Output of a DFT surrogate for materials that may not exist (not first-principles results).

When Y on Ba's site in Ba2GaNbO6 in Fm-3m is calculated with ML-DD-RSH-CAM (remark: further charges may be stable), the (1+/0) donor level above the valence band is 4.7 eV. When a Ba-for-Au substitution (Ba_Au) in K₂AuP (potassium gold phosphide) in Cmcm is calculated with ML-r2SCAN+rVV10 with HSE06 band edges (remark: further charges may be stable), the (1+/0) donor level above the valence band is 1.4 eV. We ran ML-HSE on a missing Sb atom (v_Sb) in Sr₃Si₂Sb₄ in C2/c (remark: further charges may be stable) and found that its (1+/0) donor level above the valence band is 1.0 eV. When a Co-for-Sb substitution (Co_Sb) in LiSbF₆ (lithium hexafluoroantimonate(V)) in R3̄ is calculated with ML-HSE (remark: further charges may be stable), the (1+/0) donor level above the valence band is 1.1 eV. We ran ML-DD-RSH-CAM on a Mo-for-vanadium substitution (Mo_V) in AlVO₄ (aluminium vanadate) in I4̄ (remark: further charges may be stable) and found that its (1+/0) donor level above the valence band is 5.5 eV. When a Sm-for-Sr substitution (Sm_Sr) in Sr₅Ge₂N₆ in C2/c is calculated with ML-r2SCAN with HSE06 band edges (remark: further charges may be stable; 4f levels left out), the (1+/0) donor level above the valence band is 2.5 eV. We ran ML-r2SCAN with HSE06 band edges on C on O's site in LuBi3O6 in R-3 (remark: further charges may be stable) and found that its (1+/0) donor level above the valence band is 2.0 eV. We ran ML-r2SCAN with HSE06 band edges on Nb on Si's site in Si in P63/mmc (remark: further charges may be stable) and found that its (1+/0) donor level above the valence band is 0.2 eV. We ran ML-HSE on a Cr-for-In substitution (Cr_In) in InAlP₂ (indium aluminum phosphide) in P4̄m2 (remark: further charges may be stable) and found that its (1+/0) donor level above the valence band is 0.2 eV. When a missing P atom (v_P) in MgGeP₂ (magnesium germanium phosphide) in I4̄2d is calculated with ML-DD-RSH-CAM (remark: further charges may be stable), the (1+/0) donor level above the valence band is 0.8 eV. When a missing F atom (v_F) in BaCaY₂F₁₀ (barium calcium yttrium fluoride) in I4/mmm is calculated with ML-DD-RSH-CAM (remark: further charges may be stable), the (1+/0) donor level above the valence band is 9.0 eV. We ran ML-HSE on F on O's site in Zn2AlO2N in Cmc21 (remark: further charges may be stable) and found that its (1+/0) donor level above the valence band is 3.3 eV.